crystal & space group & case & functional & remark & result \\
\hline
CuPd(110) on NaTaO3(120) (orthorhombic perovskite structure) & - & - & ML-r²SCAN+rVV10 with HSE06 band edges & - & n-type Schottky barrier height 0.52 eV \\
Ca$_{6}$Na$_{2}$SnTe$_{3}$ & C2/m, #12 & - & ML-HSE06 & - & estimated energy gap 0.05 eV \\
BaSb$_{4}$O$_{11}$ & P321, #150 & - & ML-G0W0 with spin-orbit coupling & - & estimated energy gap 4.63 eV \\
amorphous Ta58Nb31Pt11 oxide & - & - & ML-r2SCAN & a learned potential made the glass & static dielectric constant 20.2 \\
R-3m RbSmO2(0001) on F-43m GaAs(111)B, fit 2 & - & - & ML-r²SCAN+rVV10 with HSE06 band edges & 4f levels left out & valence band offset E$_{v}$(film) − E$_{v}$(substrate) -1.87 eV \\
V2GeC & P63/mmc & (10-12) surface & ML-r2SCAN & - & workfunction 3.76 eV \\
rubidium tetrachloroferrate(III) (RbFeCl₄) & Pnma, orthorhombic & (001) slab, from the bulk band edges & ML-r²SCAN+U+rVV10 & - & ionisation energy 7.86 eV \\
K6La2GdGaB2O12 & P-1 & - & ML-r²SCAN0 & - & estimated energy gap 6.12 eV \\
amorphous Si$_{0.67}$Zr$_{0.19}$Al$_{0.14}$O$_{1.93}$ & - & - & ML-r²SCAN+rVV10 & a learned potential made the glass & formation energy relative to the pure elements -3.10 eV per atom \\
LiMn$_{4}$O$_{8}$ & Cm, #8 & - & ML-r²SCAN+rVV10 & - & shear modulus μ 62 GPa \\
LiGdAl$_{3}$SeS$_{4}$(201) slab & Cm, #8 & from the bulk band edges & ML-r²SCAN+rVV10 & - & ionisation energy 4.93 eV \\
KAsP$_{2}$S$_{6}$ & Pmmm, #47 & - & ML-r2SCAN & - & estimated energy gap 2.34 eV \\
ordered Cs$_{0.5}$K$_{1.5}$TlCl$_{3}$ & C2/m, #12 & - & ML-r²SCAN+rVV10 & - & electron effective mass m* 0.73 mₑ \\
LaYMgO$_{4}$ & P2$_{1}$/m, #11 & - & ML-HSE06 & - & estimated energy gap 4.78 eV \\
YMoPO7 & Fmm2 & - & ML-r2SCAN & without LO-TO splitting & highest Γ-point phonon frequency 1130 cm-1 \\
Sc$_{4}$Ru$_{2}$Cu & R-3m, #166 & - & ML-r2SCAN & - & shear modulus μ 35.4 GPa \\